Neural-network predictions for real and hypothetical materials (not first-principles results):

According to ML-r2SCAN+rVV10, Pnma InSbS3(001) deposited on P-3m1 BaMg2Sb2(0001) (remark: this method failed a lab check) has a work of separation W_sep of 0.4 J m-2.
According to ML-r2SCAN+rVV10, Fd-3m ZnGa2O4(100) on Fm-3m SnF3(100) (remark: this method failed a lab check) has a work of separation W_sep of 1.4 J m-2.
According to ML-r2SCAN+rVV10, I41/amd Sn(110) on I4/mcm Zr2Si(211) (remark: this method failed a lab check) has a work of separation W_sep of 2.4 J m-2.
According to ML-r2SCAN+rVV10, Pm-3m LaSn3(110) on R-3m CdCN2(01-12) (remark: this method failed a lab check) has a work of separation W_sep of 0.9 J m-2.
At the ML-r2SCAN+rVV10 level, P4/mmm TiAl(101) on Pm-3m HoMg(110) (remark: this method failed a lab check) shows a work of separation W_sep of 2.6 J m-2.
At the ML-r2SCAN+rVV10 level, I-42d ZnGeP2(100) on P42/mnm SnO2(110), fit 3 (remark: this method failed a lab check) shows a work of separation W_sep of 1.3 J m-2.
At the ML-r2SCAN+rVV10 level, Fm-3m CaF2(111) deposited on Cmcm La3TaO7(001), fit 2 (remark: this method failed a lab check) shows a work of separation W_sep of 1.1 J m-2.
According to ML-r2SCAN+rVV10, Pnma Pt2Ge3(100) deposited on P-4m2 InGaAs2(100) [zincblende (110)] (remark: this method failed a lab check) has a work of separation W_sep of 1.5 J m-2.
According to ML-r2SCAN+rVV10, P4/mmm TiAl(001) deposited on Im-3m Fe(111) (remark: this method failed a lab check) has a work of separation W_sep of 4.6 J m-2.
At the ML-r2SCAN+rVV10 level, P63mc CdBr2(0001) [4H polytype] on P2/c ScTaO4(110) (remark: this method failed a lab check) shows a work of separation W_sep of 0.3 J m-2.
According to ML-r2SCAN+rVV10, C2/c Y2SiO5(11-1) deposited on Im-3 IrP3(100) (remark: this method failed a lab check) has a work of separation W_sep of 1.1 J m-2.
According to ML-r2SCAN+rVV10, Fm-3m Cu(100) deposited on Cmcm Ta3N5(001) (remark: this method failed a lab check) has a work of separation W_sep of 1.9 J m-2.